According to ML-r²SCAN+rVV10, amorphous (P2O5)0.287(SiO2)0.529(Al2O3)0.184 (remark: a learned potential made the glass) has a formation energy relative to the pure elements of -2.77 eV atom⁻¹.